Properties predicted by machine learning for possibly hypothetical materials (not calculations).

ML-r2SCAN+rVV10 predicts that Cs2Na5InBi2Cl36 in C2/c has a hole mass of 14 m_e.
ML-DFT-r2SCAN gives the a-SiO2/MnMo interface (remark: a learned potential made the glass) a unrelaxed work of separation of 1.8 J/m².
ML-DFT-HSE06 predicts that a Ta monovacancy (V_{Ta}) in BaCuTaTe4 in No. 23 (remark: further charges may be stable) has a transition level above valence band (+1/0) of 0.4 eV.
ML-r2SCAN+rVV10 predicts that Co3PdSe8 in C2/m has a formation energy of -0.3 eV per atom.
ML-r2SCAN+rVV10 predicts that amorphous Zr42W39Sb11Si8 oxide (remark: a learned potential made the glass) has a formation energy of -2.7 eV/atom.
ML-DFT-r2SCAN gives NdP3O9·3H2O in No. 174 (remark: without LO-TO splitting) a highest zone-center phonon of 3775 cm⁻¹.
ML-r2SCAN+U and HSE06 predicts that AlTiV2O6 in R3 has a static dielectric constant of 19.
ML-r2SCAN+rVV10 predicts that a neutral Te monovacancy (V_{Te}) in Ag2Te in No. 59 (Te-rich) has a formation energy of 1.6 eV.
an ML model of a dielectric-dependent hybrid with spin–orbit coupling gives KTa0.75Nb0.25O3/Ba0.5Sr0.5GeO3 on Sr0.5Pb0.5Zr0.5Ti0.5O3(001) (remark: this method failed a lab check) an electron barrier from the first layer into the second of -1.6 eV.
ML-DFT-r2SCAN predicts that Ni11CaSi4Te10 in No. 11 has a bulk modulus of 44 GPa.
ML-DFT-r2SCAN predicts that the a-Al2O3/Tl3Bi interface (remark: a learned potential made the glass) has a unrelaxed work of separation of 0.3 J/m².
ML-r2SCAN+rVV10 gives SrCaZn2O4 in No. 4 a shear modulus of 36 GPa.